Estimates for ideal, clean interfaces

[surrogate r²SCAN+rVV10] Pmmn Cu3Sn(001) on Fm-3m VN(100): work of separation = 1.08 J/m²
[surrogate r²SCAN+rVV10] Fm-3m Au(100) on P6/mmm ThIr5(0001): work of separation = 3.39 J/m²
[surrogate r²SCAN+rVV10] tetragonal Ga2AsP(112) [zincblende (110)]/orthorhombic Ag2SO4(011) interface: work of separation = 1.29 J/m²
[surrogate r²SCAN+rVV10] monoclinic As2Te3(001)/cubic Gd2Sn2O7(110) interface: work of separation = 0.42 J/m²
[surrogate r²SCAN+rVV10] cubic ZrW2(100)/tetragonal WO3(001) interface (remark: this method failed a lab check: work of separation): work of separation = 3.2 J/m²
[surrogate r²SCAN+rVV10] trigonal BeF2(10-10)/orthorhombic Al4CO4(110) interface: work of separation = 1.72 J/m²
[surrogate r²SCAN+rVV10] Cu3Au(111) deposited on CeO2(110) (remark: this method failed a lab check: a work of adhesion's change between two substrates): work of separation = 1.18 J/m²
[surrogate r²SCAN+rVV10] cubic Pt(111)/cubic Al(100) interface: work of separation = 4.94 J/m²
[surrogate r²SCAN+rVV10] orthorhombic TaB(010)/tetragonal Pb2ZrTiO6(100) [perovskite (110)] interface (remark: this method failed a lab check: work of separation): work of separation = 3.1 J/m²
[surrogate r²SCAN+rVV10] P4mm BaTiO3(210) on R-3m CdCl2(0001): work of separation = 0.33 J/m²
[surrogate r²SCAN+rVV10] rhombohedral Sb(0001)/hexagonal Ti3Al(0001) interface: work of separation = 1.83 J/m²
[surrogate r²SCAN+rVV10] cubic Au(111)/cubic Al(100) interface: work of separation = 2.48 J/m²
[surrogate r²SCAN+rVV10] Cr(110) on SiC(110) (zinc blende structure) (remark: this method failed its lab check): work of separation = 3.85 J/m²
[surrogate r²SCAN+rVV10] Pt(111) deposited on MoSi2(101) (remark: this method has passed no lab check, and failed one on pairs that react): work of separation = 4.53 J/m²
[surrogate r²SCAN+rVV10] monoclinic BaBiO3(001)/hexagonal LiO(0001) interface: work of separation = 1.24 J/m²
[surrogate r²SCAN+rVV10] cubic HfRu(100)/cubic K(100) interface: work of separation = 1.25 J/m²